Neural-network predictions for materials that may not exist (not calculations):

formula & space group & system & functional & ionization potential [eV] \\
\hline
Sc2Mo3O12 & Pbcn & (111) surface & ML-r²SCAN & 7.97 \\
YTl$_3$Te$_3$ (001) surface & P2$_1$/m & - & ML-r²SCAN & 4.23 \\
Cr2GeO5 & P-1 & (100) surface & ML-r²SCAN+U & 6.15 \\
BiIn3S6 & P-31c & (0001) surface & ML-r²SCAN & 6.49 \\
In$_2$MgSe$_4$ (301) surface & I$\bar{4}$ & - & ML-r²SCAN+rVV10 & 5.96 \\
Cs$_2$TeS$_4$ (110) surface & C2/m & - & ML-r²SCAN+rVV10 & 3.65 \\
KCrUO6(NO3) & P21/c & (13-1) surface & ML-r²SCAN & 7.67 \\
Mn$_5$Rb$_4$O$_{12}$ (0001) surface & R$\bar{3}$ & - & ML-r²SCAN+rVV10 & 2.64 \\